Estimates, from a fitted model

Columns: ML-estimated band gap [eV]; ML-estimated Debye θ [kelvin]; ML-estimated thermal conductivity [W/(cm K)]
NaMgN, 2.19 591 0.066
Tl0.94In0.9Sn0.06Se2, 1.53 149 0.00475
Zn₀.₀₂Ga₀.₉₅Sb₀.₉₈Te₀.₀₅, 0.74 263 0.121
CuNbN1.92O0.08, 1.41 422 0.089
Ga₁.₇₁Sb₀.₂₉Te₀.₃, 0.72 221 0.111
Cu₁₂In₄Se₁₃, 0.89 216 0.0207
CuAl₀.₉Ga₀.₁Te₂, 1.95 230 0.0410
GaAs₀.₄₇Sb₀.₅₃, 0.79 299 0.122
EuHAs₄O₁₂, 3.55 358 0.0378
Ca₄Sr₅Te₃Se₁₈, 1.57 213 0.0081
BaIn₀.₈Cr₀.₂Te₂O₆, 2.97 266 0.0127
Rb3SbAu2S11, 2.01 167 0.0076
Fe₂H₃Br, 2.56 295 0.0374
orthorhombic BaLaAgTe₂S (space group Cmcm, no. 63), 1.85 195 0.0085
Zr3Tl4Se14, 1.10 167 0.0074
Gd₀.₂₅Er₀.₇₅BiW₂O₉, 3.40 318 0.0142
ZnSn₀.₂₅Ge₀.₇₅As₂, 0.95 309 0.052
Hf₂TiSeS₅, 0.84 242 0.0295
CrAl(BiO3)2, 2.31 385 0.0186
La1.3Ti0.7O2.28I0.66 (space group Imma), 1.32 282 0.0211
K₀.₀₄Cs₀.₉₆La₃O₅, 4.97 294 0.0152
In₀.₉Ga₀.₁As, 0.48 248 0.088
Bi₂Zr₀.₅Ge₀.₅O₅, 3.38 299 0.0112
TbV₂Bi₀.₈Sb₀.₂O₈, 2.58 359 0.0233